Learned estimates of DFT results for known or invented materials

Task: estimate the ML-r2SCAN+rVV10 result for the orthorhombic GeAsSe (001)/cubic TiC (100) interface (remark: this method failed a lab check).
Answer: work of separation 0.5 J/m²

Q: What does ML-r2SCAN+rVV10 give for the γ′-Cu$_{3}$Al (100)/rutile IrO$_{2}$ (110) interface (remark: this method failed a lab check)?
A: The work of separation is 2.8 J/m².

Task: estimate the ML-r2SCAN+rVV10 result for the cubic SiC$_{2}$N$_{4}$ (110)/trigonal HfS$_{2}$ (0001) interface (remark: this method failed a lab check).
Answer: work of separation 0.1 J/m²

Q: What does ML-r2SCAN+rVV10 give for the cubic RbBr (110)/rock-salt MgO (100) interface (remark: this method failed a lab check)?
A: The work of separation is 0.2 J/m².